Estimated by a model fitted to DFT

Calculations on C-site Be paired with a N interstitial in 4H-SiC (#186) with surrogate hybrid DFT (HSE06) yield a pair binding energy for (Be_C-Nᵢ) (q = -2) formed from Be_C (q = -2) + Nᵢ (q = 0) (positive means attraction) of 0.63 eV. Calculations on O-site Br paired with O-site P in o-HfO₂ (#29) with ML-predicted hybrid DFT (HSE06) yield a pair binding energy for E_F at midgap (positive means attraction) of 0.52 eV. With surrogate hybrid DFT (HSE06), we obtain for Zr-site W paired with a C interstitial in monoclinic ZrO₂ a pair binding energy for neutral defects (positive means attraction) of 1.7 eV. Calculations on N at a substitutional site paired with a Na interstitial in diamond cubic Si (#227) with surrogate hybrid DFT (HSE06) yield a pair binding energy for (N_Si-Naᵢ) (q = +1) formed from N_Si (q = 0) + Naᵢ (q = +1) (positive means attraction) of 0.31 eV.